| formula | functional | interface energy [J/m²] |
|---|---|---|
| ScPd3/In2AsP(110) Schottky contact | ML-r²SCAN | 0.33 |
| Hf3Si2/4H-SiC(000-1) Schottky contact | ML-r²SCAN | 1.85 |
| ScPd3/α-Ga2O3(0001) Schottky contact | ML-r²SCAN | -0.77 |
| Ni4B3/AlN(000-1) Schottky contact | ML-r²SCAN | 2.17 |
| Hf3Si2/β-Ga2O3(-201) Schottky contact | ML-r²SCAN | -2.87 |
| PdIn on Si(001), with segregated Se | ML-r²SCAN | 0.63 |
| Mo3Si/3C-SiC(110) Schottky contact | ML-r²SCAN | 2.66 |
| Sc/AlN(0001) Schottky contact | ML-r²SCAN | -0.86 |
| CuSe2 on Ga2AsP(001) | ML-r²SCAN | 0.17 |
| Ni2In on H-terminated diamond(111) | ML-r²SCAN | -0.33 |
| ZrH/3C-SiC(100) Schottky contact | ML-r²SCAN | 1.18 |
| ErGa2/BeTe(001) Schottky contact | ML-r²SCAN | 0.09 |